Estimated by a model fitted to DFT

estimated HSE06 gives a Li interstitial paired with a N interstitial in molybdenite (MoS2) in P63/mmc a neutral complex dissociation energy of 1.59 eV.

ML-predicted HSE06 gives Fe on Hf's site next to interstitial Co in monoclinic HfO2 (remark: shallow levels aren't counted) a -1/-2 ionization level above the VBM of 4.55 eV.